Sr2YAlSe5 (space group Cmc21) by ML-DFT-r2SCAN => vibrational free energy (50 K) 26.5 meV/atom
NbPd6Ga (space group Cmmm) by ML-DFT-r2SCAN => Young's modulus 189 GPa
AgAu2NbTe4 (space group P-42m) by ML-r2SCAN+rVV10 and r2SCAN => hole polaron binding 2.02 meV
Mg6SnGe2Se3 (space group C2/m) by ML-DFT-r2SCAN => elastic constant (C66) 28.0 GPa
Fe3Cu3Re2 (space group Pmmm) by ML-DFT-r2SCAN => states at the Fermi level 0.572 per eV per atom
AuGa (space group I-4) by ML-DFT-r2SCAN => sunlight absorbed by an opaque piece 28.5 %
Al2AsN (space group Pmmn) by ML-DFT-r2SCAN => elastic constant (C12) 67 GPa
SrLuAgSe3 (space group Cmcm) by ML-r2SCAN+rVV10 shifted to the HSE06 gap => refractive index at 589 nm (along c) 2.83